Estimated by a model fitted to DFT

Task: estimate the ML-predicted HSE result for a La substitutional on Ga complexed with a Mg substitutional on Ga (LaGa–MgGa) in zinc-blende GaAs (F-43m).
Answer: binding energy (positive if they attract) (Fermi level at mid-gap) 0.02 eV

Task: estimate the ML-HSE result for a P substitutional on Ga complexed with an interstitial H atom (P_Ga–H_i) in β-Ga2O3.
Answer: binding energy (positive if they attract) (Fermi level at the conduction band's bottom) 0.85 eV

Task: estimate the surrogate HSE result for a Lu substitutional on Hf complexed with an interstitial Ni atom (Lu_Hf–Ni_i) in baddeleyite-type HfO2.
Answer: binding energy (positive if they attract) (between neutral defects) 3.28 eV

Task: estimate the ML-predicted HSE result for an As substitutional on Ge complexed with an Y substitutional on Ge (AsGe–YGe) in rutile GeO2.
Answer: binding energy (positive if they attract) (Fermi level at the conduction band's bottom) 0.38 eV